Surrogate-model predictions

formula, theory, remark, result
AgGaTe2(101)/Ba2ZnAs2(010), surrogate r2SCAN+rVV10, -, work of interfacial separation 0.74 J/m^2
Sn(101)/Pr(0001), surrogate r2SCAN+rVV10, -, work of interfacial separation 2.26 J/m^2
TaN(11-20) [P-62m]/WP2(010), surrogate r2SCAN+rVV10, -, work of interfacial separation 1.28 J/m^2
FeNi(101)/Mo3Ge(100), surrogate r2SCAN+rVV10, -, work of interfacial separation 4.14 J/m^2
Sr2Nb5O9(001)/InPS4(100), surrogate r2SCAN+rVV10, this method failed a lab check: work of separation, work of interfacial separation 1.15 J/m^2
Ir(001) on top of Nb2C(0001), surrogate r2SCAN+rVV10, "this method has passed no lab check, and failed one on pairs that react", work of separation (WoS) 6.98 J/m^2
Pm-3m Ni3Si(110) on F-43m LiAlGe(110), surrogate r2SCAN+rVV10, this method failed a lab check: work of separation, work of interfacial separation 3.53 J/m^2
Nb3Si2(100)/CrO2(100), surrogate r2SCAN+rVV10, -, work of interfacial separation 3.35 J/m^2
CoAl(110)/Cu3TaSe4(110), surrogate r2SCAN+rVV10, this method failed a lab check: work of separation, work of interfacial separation 1.16 J/m^2
Ni3Sn4(001)/CdTe(100), surrogate r2SCAN+rVV10, this method failed a lab check: work of separation, work of interfacial separation 0.65 J/m^2
WC(10-11)/HfSe3(001), surrogate r2SCAN+rVV10, this method failed a lab check: work of separation, work of interfacial separation 2.2 J/m^2
C2/m Ni3Sn4(001) on P42/ncm AuBr(001), surrogate r2SCAN+rVV10, this method failed a lab check: work of separation, work of interfacial separation 0.39 J/m^2
AlInN2(010) [wurtzite (10-10)]/HfSe2(0001), surrogate r2SCAN+rVV10, -, work of interfacial separation 0.49 J/m^2
Sm2O2Se(01-11)/AlAs(110), surrogate r2SCAN+rVV10, -, work of interfacial separation 0.87 J/m^2
ZnRh2O4(100)/HfPdSn(110), surrogate r2SCAN+rVV10, -, work of interfacial separation 3.36 J/m^2
Cmcm ScGe(001) on P42/mbc SeO2(100), surrogate r2SCAN+rVV10, this method failed a lab check: work of separation, work of interfacial separation 1.37 J/m^2
PtGe(001)/Dy(10-10), surrogate r2SCAN+rVV10, -, work of interfacial separation 3.66 J/m^2
Tc(10-10)/NiSb(10-11), surrogate r2SCAN+rVV10, -, work of interfacial separation 3.45 J/m^2
R-3m RbHoO2(10-14) on Pbca ZnAs(100), surrogate r2SCAN+rVV10, -, work of interfacial separation 0.6 J/m^2
Fe2B(001)/NdGa2(0001), surrogate r2SCAN+rVV10, -, work of interfacial separation 3.54 J/m^2
Bi(0001) on Pd-ended PdCoO2(0001) (delafossite structure), surrogate r2SCAN+rVV10, "this method has passed no lab check, and failed one on pairs that react", work of separation (WoS) 2.61 J/m^2
Pm-3m HoHg(110) on Fm-3m Ni(100), surrogate r2SCAN+rVV10, -, work of interfacial separation 3.27 J/m^2
SmRh(100)/Ba2NF(10-14), surrogate r2SCAN+rVV10, this method failed a lab check: work of separation, work of interfacial separation 1.66 J/m^2
Au(111)/Y5Ge3(0001), surrogate r2SCAN+rVV10, -, work of interfacial separation 3.06 J/m^2
TmAu(110)/Pt2Ge(10-10), surrogate r2SCAN+rVV10, -, work of interfacial separation 3.4 J/m^2
hexagonal ZnS(10-10)/CsPbCl3(100), surrogate r2SCAN+rVV10, -, work of interfacial separation 0.52 J/m^2
BeSe(110)/InNbO4(010), surrogate r2SCAN+rVV10, -, work of interfacial separation 1.16 J/m^2
In4Sn3O12(001)/LuNiSb(110), surrogate r2SCAN+rVV10, -, work of interfacial separation 2.32 J/m^2
Y3Ge4(001)/Ta2GaC(0001), surrogate r2SCAN+rVV10, -, work of interfacial separation 3.67 J/m^2
PdTe(0001)/SrZn2P2(0001), surrogate r2SCAN+rVV10, this method failed a lab check: work of separation, work of interfacial separation 1.83 J/m^2
Im-3m Nb(110) on Pm-3m NdHg(110), surrogate r2SCAN+rVV10, -, work of interfacial separation 2.61 J/m^2
Cmcm HfSi2(010) on P-6m2 WC(10-10), surrogate r2SCAN+rVV10, -, work of interfacial separation 4.09 J/m^2